Surrogate-model predictions

Within surrogate r2SCAN+rVV10, hexagonal Pt<sub>2</sub>Si<sub>3</sub>(0001) on an orthorhombic AuSn<sub>4</sub>(001) substrate is found to have a work of separation of 2.06 J m⁻².